Estimates for ideal, clean interfaces

Task: estimate the surrogate r²SCAN+rVV10 result for P63/mmc V2AlC(0001) on F-43m GaSb(110) (remark: this method failed a lab check: work of separation).
Answer: interfacial work of separation 2.78 J m⁻²

Q: What does surrogate r²SCAN+rVV10 give for nickel ditelluride (0001) on CsS(010) (remark: this method failed a lab check: work of separation)?
A: The interfacial work of separation is 0.33 J m⁻².